Surrogate-model predictions

According to ML-HSE06, interstitial Cu next to interstitial Mn in monoclinic HfO2 [P21/c] (remark: shallow levels aren't counted) has a transition level above valence band (+5/+4) of 1.49 eV.